Machine-learning estimates, not calculations

At the ML-HSE06 hybrid DFT level, interstitial nitrogen diffusion in AlAs (aluminium arsenide) in F$\bar{4}$3m, cubic (zinc-blende, q = +1) shows a migration barrier of 1.77 eV.
According to estimated r2SCAN meta-GGA, Al migration by the interstitial mechanism in HfZrO4 in Pc (ordered ferroelectric, charge +1) has a migration barrier of 2.02 eV.
According to ML-predicted r2SCAN meta-GGA, Zr migration by the interstitial mechanism in LiTaO3 in R3c (rhombohedral, charge +4) has a migration barrier of 2.54 eV.
At the ML-predicted HSE06 hybrid DFT level, interstitial selenium diffusion in La$_2$O$_3$ (lanthanum(III) oxide) in P$\bar{3}$m1, trigonal (hexagonal, q = 0) shows a migration barrier of 0.82 eV.
According to estimated HSE06 hybrid DFT, interstitial ruthenium diffusion in HfO$_2$ (hafnium dioxide) in Pca2$_1$, orthorhombic (polar orthorhombic, q = +3) has a migration barrier of 3.34 eV.
At the ML-HSE06 hybrid DFT level, Sb migration by the interstitial mechanism in GeO2 in P3121 (α-quartz, charge +1) shows a migration barrier of 0.88 eV.
According to ML-estimated r2SCAN meta-GGA, vacancy-mediated arsenic diffusion on the oxygen sublattice in HfSiO$_4$ (hafnium(IV) silicate) in I4$_1$/amd, tetragonal (zircon-type, q = -1) has a migration barrier of 3.92 eV.
According to ML-HSE06 hybrid DFT, vacancy-mediated strontium diffusion on the magnesium sublattice in MgO (magnesium monoxide) in Fm$\bar{3}$m, cubic (rock-salt, q = -2) has a migration barrier of 2.39 eV.
At the ML-HSE06 hybrid DFT level, interstitial manganese diffusion in ordered Si$_{0.5}$Ge$_{0.5}$ in F$\bar{4}$3m, cubic (ordered zinc-blende, q = +2) shows a migration barrier of 0.74 eV.
According to ML-HSE06 hybrid DFT, vacancy-mediated rhenium diffusion on the aluminum sublattice in Al$_2$O$_3$ (aluminium oxide) in C2/m, monoclinic (θ-phase, q = +1) has a migration barrier of 3.14 eV.
According to ML-r2SCAN meta-GGA, vacancy-mediated oxygen diffusion on the phosphorus sublattice in GaP (gallium monophosphide) in F$\bar{4}$3m, cubic (zinc-blende, q = +2) has a migration barrier of 2.66 eV.
At the estimated HSE06 hybrid DFT level, Cu migration by the interstitial mechanism in Si in Fd-3m (diamond-cubic, charge -1) shows a migration barrier of 0.54 eV.
At the ML-predicted HSE06 hybrid DFT level, vacancy-mediated strontium diffusion on the indium sublattice in InP (indium monophosphide) in F$\bar{4}$3m, cubic (zinc-blende, q = -4) shows a migration barrier of 2.06 eV.
At the estimated HSE06 hybrid DFT level, vacancy-mediated carbon diffusion on the nitrogen sublattice in Si$_3$N$_4$ (trisilicon tetranitride) in P6$_3$/m, hexagonal (β-phase, q = +2) shows a migration barrier of 4.17 eV.
According to ML-r2SCAN meta-GGA, interstitial tin diffusion in Sc$_2$O$_3$ (scandium(III) oxide) in Ia$\bar{3}$, cubic (bixbyite, q = +2) has a migration barrier of 1.64 eV.
At the ML-predicted HSE06 hybrid DFT level, vacancy-mediated iodine diffusion on the carbon sublattice in SiC (carborundum) in P6$_3$mc, hexagonal (4H, q = 0) shows a migration barrier of 4.48 eV.